compound	space group	system	method	remark	result
AgGaSnO2	P-1	(212) surface	ML-RPBE	-	E_ads of CO (RPBE) -0.14 eV
MgC2	C2/c	-	ML-HSE	-	clamped-ion dielectric permittivity ε(∞) 3.97
PdSi(011) deposited on Si₂CN₄(100)	-	-	ML-r²SCAN+rVV10 with HSE06 band edges	this method failed a lab check	electron Schottky barrier 3.19 eV
amorphous In66Cu34 oxide	-	-	ML-r²SCAN	a learned potential made the glass	static relative permittivity 15.7